Estimates for ideal, clean interfaces

| crystal | functional | remark | W_sep [J m⁻²] |
|---|---|---|---|
| C(0001) (P6₃/mmc) on a V₂GaC(0001) (P6₃/mmc) substrate | ML-predicted r2SCAN+rVV10 | - | 2.2 |
| Co(10-11) (P6₃/mmc) on an YPt₃(110) (Pm-3m) substrate | ML-predicted r2SCAN+rVV10 | - | 3.9 |
| TiAl₃(101) (I4/mmm) on a Nb₂GaC(0001) (P6₃/mmc) substrate | ML-predicted r2SCAN+rVV10 | - | 4 |
| Sc(0001)/B-terminated aluminium diboride-structured AlB₂(0001) interface | ML-predicted r2SCAN+rVV10 | this method has passed no lab check, and failed one on pairs that react | 5 |
| Mo₅Si₃(100) (I4/mcm) on an YB₄(001) (P4/mbm) substrate | ML-predicted r2SCAN+rVV10 | - | 4 |
| Cmcm TaB(010) on C2/c GdNbO4(110) | ML-predicted r2SCAN+rVV10 | this method failed a lab check: work of separation | 2 |
| Sn(100)/O-terminated delafossite-structured PdCoO₂(0001) interface | ML-predicted r2SCAN+rVV10 | this method has passed no lab check, and failed one on pairs that react | 2.6 |
| UO₃(100) (Pm-3m) on a CaSe(100) (Fm-3m) substrate | ML-predicted r2SCAN+rVV10 | - | 0.6 |